# Values estimated by a neural network for real and hypothetical materials

| Formula | Symmetry | Case | Method | Remark | Result |
|---|---|---|---|---|---|
| V4MnRu3 | Amm2 | (013) surface | ML-r²SCAN | - | E_vac − EF 4.16 eV |
| In₀.₅₆₂₅Ga₀.₄₃₇₅As/GaP interface on a (001) InAs substrate | - | - | ML-HSE06 with spin–orbit coupling | this method failed a lab check | conduction band discontinuity ΔEc (positive if higher in GaP) 0.29 eV |
| monoclinic PtZr₂CdN | Pm, no. 6 | - | ML-r2SCAN, quasi-harmonic to first order | - | average linear CTE at 300 K (r2SCAN) 8.9 ppm/°C |
| tetragonal CrMo₆W | P4/mmm, no. 123 | - | ML-r²SCAN | without LO-TO splitting | highest Γ-point phonon frequency 288 cm-1 |
| monoclinic In₅Y₂Te₂S₆ | C2/m, no. 12 | - | ML-GGA-PBEsol | - | ρ(300 K) 98 uOhm cm |
| monoclinic BiSbF₈ | P2₁/m, no. 11 | - | ML-r2SCAN and r2SCAN+rVV10 | - | ε∞ 2.51 |
| monoclinic Sc₂GeTe₄ | C2/m, no. 12 | substitutional zinc impurity at the scandium site, in the growth that favours it most | ML-r2SCAN+rVV10 with HSE06 band edges | further charges may be stable | formation energy (EF = Eg/2) 0.36 eV |
| Zr3Pd4Ge2Si2 | Immm | - | ML-r²SCAN | - | Drude plasma energy ħΩ_p 1.50 eV |